Surrogate-model predictions

compound	method	remark	work of separation [J/m²]
hexagonal NbSe2(0001)/cubic Mo3Ge(111) interface	estimated r2SCAN+rVV10	-	2.5
wolframite-structured ZnWO4(010)/Tl(0001) interface	estimated r2SCAN+rVV10	this method failed a lab check: a work of adhesion's change between two substrates	0.5